Machine-learning estimates, not calculations

Re(0001) on N-ended Ta2N(0001) (ε-Fe2N structure) was studied in surrogate r2SCAN+rVV10 (remark: this method has passed no lab check, and failed one on pairs that react), where its work of separation (WoS) equals 3.6 J/m^2.

Within surrogate r2SCAN+rVV10, YB₂ (112̄0) (P6/mmm) on a Sc₅Ge₃ (101̄0) (P6₃/mcm) substrate is found to have a work of interfacial separation of 2.8 J/m^2.

Within surrogate r2SCAN+rVV10, Mo₂GaC (101̄2) (P6₃/mmc) on an YSi (010) (Cmcm) substrate is found to have a work of interfacial separation of 2.3 J/m^2.

LaCuO₂ (011̄2) (R3̄m) on a NiO (100) (Fm3̄m) substrate was studied in surrogate r2SCAN+rVV10, where its work of interfacial separation equals 1.1 J/m^2.

NbN (100) (Fm3̄m) on an AuZn (100) (Pm3̄m) substrate was studied in surrogate r2SCAN+rVV10, where its work of interfacial separation equals 2.2 J/m^2.

PtGe (101) (Pnma) on a Sr₄As₂O (101) (I4/mmm) substrate was studied in surrogate r2SCAN+rVV10 (remark: this method failed a lab check: work of separation), where its work of interfacial separation equals 1.5 J/m^2.

Within surrogate r2SCAN+rVV10, LaScO₃ (001) (Pnma) on a LaGaO₃ (100) (Pnma) substrate is found to have a work of interfacial separation of 3.1 J/m^2.

Within surrogate r2SCAN+rVV10, Cu₂SnTe₃ (010) (Imm2) on a Co (0001) (P6₃/mmc) substrate is found to have a work of interfacial separation of 1.7 J/m^2.